Predictions of a model fitted to DFT for materials that may not exist

HfSiTe4 (space group Cmc2_1, no. 36) by ML-r2SCAN+rVV10 and r2SCAN => dimensionless Fröhlich coupling strength for electrons 0.26
K2PtC4N4I2 (space group P2_1/c, no. 14) by ML-r2SCAN meta-GGA => predicted min. direct gap (incl. SOC) 1.7 eV